# Surrogate-model predictions for materials that may not exist

Compound & Functional & Remark & VBO (first layer relative to the second layer) [eV] \\
\hline
LaSc0.25Al0.75O3/LaAlO3, strained to CaZrO3 (001) & an ML model of a dielectric-dependent hybrid with spin–orbit coupling & this method failed a lab check & -0.07 \\
Al0.75In0.25As/Al0.875In0.125As, strained to Al0.75Ga0.25As (110) & ML-HSE06 with spin–orbit coupling & this method failed a lab check & 0.13 \\